Surrogate-model predictions

* 4H-SiC (P63mc), Mg_C-H_i complex: ML-predicted HSE06 energy gain upon Mg_C(-1) + H_i(+1) → Mg_C–H_i(0) 2.19 eV
* monoclinic HfO2 (P21/c), one Sn atom in place of a host Hf atom as a nearest neighbour of interstitial Fe: ML-predicted HSE06 binding energy associated with Sn_Hf(0) + Fe_i(+4) → Sn_Hf–Fe_i(+4) 0.23 eV
* wurtzite GaN (P63mc), nearest-neighbor pair of zinc on the gallium site and lutetium substituting for gallium: ML-HSE06 binding energy at E_F = mid-gap 0.05 eV
* silicon, extra, interstitial Li atom beside a Co interstitial: estimated HSE06 fixed-charge binding energy (q = +1) 0.13 eV
* beta-Ga2O3 (C2/m), Mo on Ga's site next to Mo on Ga's site: ML-estimated HSE06 binding energy (positive if they attract) (Fermi level at the conduction band's bottom) 0.19 eV